# Predictions of a model fitted to DFT for real and hypothetical materials (not simulated directly)

| Compound | Space group | System | Method | Remark | Result |
|---|---|---|---|---|---|
| Y3InTe6 | I41/amd | - | ML-r2SCAN | - | me* 0.33 m0 |
| Sr3BiO(110) surface | Pm-3m | - | an ML model of the study of adsorption in HSE06 (starting from r2SCAN+rVV10's structures) | - | adsorption energy E_ads of CO calculated with the HSE06 hybrid functional -0.95 eV |
| TaNb6Ni2 | C2/m | - | ML-r2SCAN | - | ΔHf -0.05 eV atom⁻¹ |
| a-HfO2/Ru3Sr interface | - | - | ML-r2SCAN | a learned potential made the glass | ideal work of separation with unrelaxed surfaces 2.32 J m⁻² |
| CuCd4S5 | I-4m2 | - | ML-r2SCAN+rVV10 | without LO-TO splitting | maximum zone-center phonon frequency (no LO-TO splitting) 309 1/cm |
| YOF (0001)/monoclinic Al2O3 (100) heterointerface, fit 2 | - | - | ML-r2SCAN+rVV10 with HSE06 band edges | - | VBM of the film relative to the substrate -0.20 eV |
| LiSbCaO5 | C2/c | - | ML-r2SCAN | - | mh* 3.7 m0 |
| Ga0.375Al0.625P/Al0.875Ga0.125As0.5625P0.4375 heterojunction grown on GaAs(001) | - | - | ML-HSE06 + spin-orbit coupling | this method failed a lab check | VBM of the first layer relative to the second layer -0.03 eV |
| In0.75Ga0.25As0.5625P0.4375/Al0.625Ga0.375As0.375Sb0.625 on InP(001) | - | - | ML-HSE06 + spin-orbit coupling | this method failed a lab check | VBM of the first layer relative to the second layer -0.44 eV |
| NbCu2(121) surface | Immm | - | ML-r2SCAN | - | work function Φ 4.47 eV |
| Sc5MgCu6(011) surface | Immm | - | ML-RPBE | - | RPBE-calculated adsorption energy E_ads for OH -1.99 eV |
| single-layer InSe in contact with TaSe2 | - | - | ML-r2SCAN+rVV10 | - | work of separation without relaxation 0.24 J m⁻² |
| ordered Cd0.75Hg0.25Se | P-43m | Se hopping between interstitial positions, path: the easiest | ML-r2SCAN+rVV10 on a learned potential's paths | - | barrier height for migration 0.29 eV |
| single-layer Sb2Te3 in contact with Ru (10-10) | - | - | ML-r2SCAN+rVV10 with HSE06 band edges | this method failed a lab check | n-type Schottky barrier height -0.13 eV |
| Mg3AgSb3 | P21 | - | ML-r2SCAN+rVV10 | - | mh* 0.41 m0 |
| Sc3IrAl2 | P4/mmm | - | ML-r2SCAN | - | predicted Eg 0.00 eV |
| La15Mg16Si9Ru2Pt6 | Cmmm | - | ML-r2SCAN | - | G 35.0 GPa |
| Nb4PdC3 | P63/mmc | (Pd_Nb + Nb_Pd) defect complex, charge: 0 | ML-r2SCAN | - | formation energy of a close antisite pair 2.98 eV |
| NaBaF3 | Pm-3m | - | ML-r2SCAN | without LO-TO splitting | maximum zone-center phonon frequency (no LO-TO splitting) 331 1/cm |
| C26H32N4O8Zn | P-1 | - | ML-DD-r2SCANH with spin-orbit coupling | - | predicted Eg 5.30 eV |
| Rb(O2)2Cl | Cm | - | ML-r2SCAN | - | ΔHf -0.49 eV atom⁻¹ |
| bilayer of CdCr4N2H4Cl2 | - | - | ML-r2SCAN+rVV10 | this method failed a lab check | separation work 0.384 J m⁻² |
| MgBi2S4 | R-3m | Bi on Mg's site, in the growth that favours it most | ML-r2SCAN+rVV10 with HSE06 band edges | further charges may be stable | defect formation energy at mid-gap -0.20 eV |
| MgNa3(211) surface | Pm-3m | - | ML-r2SCAN | - | work function Φ 2.86 eV |